Mg2Zn2TeSe3 (C2), Te on Se's site, in the growth that favours it most / ML-r2SCAN+rVV10 with HSE06 band edges (remark: further charges may be stable) / formation energy with Fermi level at valence band top (charge 0): 0.06 eV
WZr2Ir (P4/mmm) / ML-r2SCAN / cohesive energy: 7.07 eV/atom
Mg4GeTe5 (R-3m) / ML-r2SCAN+rVV10 shifted to the HSE06 gap / estimated onset above band gap: 1.233 eV
LaMg8Rh4 (I4/mmm) / ML-r2SCAN / unscreened plasma energy of free electrons: 3.67 eV
Ca16OsW15N48 (P1) / ML-r2SCAN / magnetisation: 0.015 T
Ga4TbN3 (P63/mmc) / ML-r2SCAN+rVV10 / states at Fermi level: 0.112 per eV per atom
Cs3CuCl5 (I422) / ML-r2SCAN+U+rVV10 / largest spin moment within a sphere: 0.74 μB
Na3SiTe3 (P21/c) / ML-r2SCAN / cohesive energy: 2.91 eV/atom